Estimates, from a fitted model

# ML-estimated Poisson's ratio ν; ML-estimated coefficient of thermal expansion [10⁻⁶/K]; ML-estimated bulk modulus [GPa]; ML-estimated shear modulus [GPa]
N$_{2}$ORu$_{2}$ = 0.33, 6.4, 235, 90
Nb3AlC2 = 0.22, 7.9, 211, 130
Nb$_{4}$Al$_{2}$H$_{7}$C$_{6}$ = 0.24, 9, 134, 80
Ba2NaAlGe2 = 0.23, 19, 33.6, 21
Cs9Sc4Br3Cl18 = 0.29, 30, 16.0, 8
KBr0.99Nb0.01 = 0.28, 39, 14.9, 7.4
Br$_{3}$CaLi = 0.28, 35, 22.3, 12
Cs$_{1.6}$K$_{0.4}$Nb$_{4}$O$_{11}$ = 0.29, 9, 88, 46